# Approximate values from a learned model for materials that may not exist (not first-principles results)

Q: What does ML-r2SCAN give for Rb2BeGeSe4 in R3c?
A: The static permittivity is 7.4.

Task: estimate the ML-r2SCAN and r2SCAN+rVV10 result for the copper zirconium selenide Cu$_4$ZrSe$_4$ in I$\bar{4}$2m.
Answer: static permittivity 9.6

Q: What does ML-r2SCAN give for Na2Te2O7 in Imma?
A: The static permittivity is 12.1.

Task: estimate the ML-r2SCAN and r2SCAN+rVV10 result for CsAg2Te2 in P-1.
Answer: static permittivity 12.5

Q: What does ML-HSEsol give for the silver zinc phosphide Ag$_4$ZnP$_{12}$ in P2$_1$/c?
A: The static permittivity is 12.9.

Q: What does ML-r2SCAN and HSE06 give for the strontium tungsten oxide Sr$_3$WO$_6$ in C2/m?
A: The static permittivity is 22.4.

Task: estimate the ML-r2SCAN and r2SCAN+rVV10 result for SnCaOSe in Pnma.
Answer: static permittivity 18.3

Task: estimate the ML-r2SCANh result for La17Al4Ge9N33 in F-43m.
Answer: static permittivity 26.8